Machine-learning estimates, not calculations

We ran ML-predicted r2SCAN on ruthenium migration by the interstitial mechanism in YOF in R-3m (rhombohedral, charge +4) and found that its hopping barrier for long-range diffusion is 2.41 eV. When the Co interstitial carrying total charge +3 in Y2O3 (bixbyite) is calculated with ML-predicted r2SCAN, the rate-limiting migration barrier is 1.56 eV. When the +3 state of the N interstitial in HfO2 in Pca21 (polar orthorhombic) is calculated with ML-r2SCAN, the migration enthalpy is 0.89 eV. We ran ML-r2SCAN on interstitial Pd diffusion in SiGe in F-43m (ordered zinc-blende, charge +2) and found that its migration energy is 0.67 eV. When interstitial Ni atoms [0] in InP (zinc-blende) is calculated with ML-predicted r2SCAN, the migration barrier is 0.69 eV. We ran surrogate r2SCAN on Cl migration by the interstitial mechanism in HfSiO4 in I41/amd (zircon-type, charge +3) and found that its migration energy is 1.21 eV. When the +2 state of He_int in InGaZnO4 in P2/m (ordered crystalline) is calculated with ML-estimated HSE06, the hopping barrier for long-range diffusion is 1.24 eV. When Ti hopping via vacancies in ZrO2 in P42/nmc (tetragonal, on Zr's site, paired with a vacancy of Zr, charge -4) is calculated with estimated r2SCAN, the long-range migration barrier is 2.95 eV. We ran ML-predicted r2SCAN on Ga in interstitial configuration with charge +3 in Si2N2O in Cmc21 (orthorhombic) and found that its hopping barrier for long-range diffusion is 0.79 eV. When Ar interstitial, q = 0 in Hf0.5Zr0.5O2 in hafnia's polar orthorhombic form, with Hf and Zr in alternate (001) planes is calculated with ML-r2SCAN, the rate-limiting migration barrier is 1.54 eV. We ran ML-estimated r2SCAN on substitutional Ba on the La sublattice diffusing with a La vacancy with charge -4 in La2O3 in P-3m1 (hexagonal) and found that its migration enthalpy is 2 eV. We ran ML-estimated HSE06 on vacancy-mediated Sn_Zn (V_Zn partner) carrying total charge 0 in ZnTe (zinc-blende) and found that its migration barrier is 1.54 eV.